Estimates, from a fitted model

ML-estimated band gap of Pnma CsPbI2.2Cl0.8 at 300 K: 2.1 electron-volts

ML-estimated band gap of BaV2Cu0.75Zn0.25O7 at 300 K: 2.3 electron-volts